Wherever a method is named below, the value is a machine-learned estimate of what it would give, not a calculation or measurement. Some random noise has been added.

Note that the estimated HSE06 pairwise binding energy for the first-neighbour pair formed by an empty B lattice site and substitutional Mo on the B site in BAs (F-43m) (remark: all defects neutral) is about 1.2 eV.
The estimated HSE06 neutral binding energy (referenced to the two isolated neutral defects, positive if pairing is favoured) for the nearest-neighbour configuration of substitutional In on the Ti site and C occupying one Ti site in anatase TiO2 is about 0.4 eV.
Entry for the nearest-neighbour pair of one Al atom in an interstitial position and one Li atom in place of a host Mo atom in bulk 2H-MoS2: estimated HSE06 neutral-pair binding energy = 2.39 eV.
The estimated HSE06 functional places the pair binding energy for substitutional S on the F site next to Au at an interstitial site in CaF2 (remark: all defects neutral) at 2.24 eV.
If you need the binding energy for a complex of the W_i defect and Fe at an interstitial site at nearest-neighbour separation in bixbyite Y2O3 (remark: all defects neutral), estimated HSE06 gives about 1.79 eV.
Checked the estimated HSE06 neutral binding energy (referenced to the two isolated neutral defects, positive if pairing is favoured) for BAs (F-43m) with one Al atom in place of a host B atom sitting right next to a single Co atom replacing B and got about 0.47 eV.
Q: What is the estimated HSE06 pair binding energy (energy of the isolated neutral defects minus that of the neutral pair) for a defect pair in wurtzite AlN with an extra Pd atom between lattice sites next to an extra Cl atom between lattice sites? A: 3.7 eV.
The entry for a single O vacancy in Cu2O after capturing the Li interstitial records the estimated HSE06 binding energy (neutral pair relative to its separate neutral parts, positive if bound) as 1.0 eV.
Here the defect-pair binding energy (all species neutral, positive for attraction) for the 1NN complex of one Hf atom in place of a host Y atom with F at a site normally held by O in bixbyite Y2O3 is given by estimated HSE06 as 0.6 eV.
For the neutral-pair binding energy of the first-neighbour pair formed by substitutional Ta on the Ga site and an interstitial Sc atom in GaSb (F-43m), estimated HSE06 yields 0.95 eV.
Estimated HSE06 puts the pair binding energy (energy of the isolated neutral defects minus that of the neutral pair) for the nearest-neighbour pair of a single C atom replacing O and the Pt_i defect in ZrO2 at about 4.4 eV.
The estimated HSE06 binding energy for Ca substituting for In next to a single S atom replacing P in InP (F-43m) (remark: all defects neutral) is about 2.32 eV.
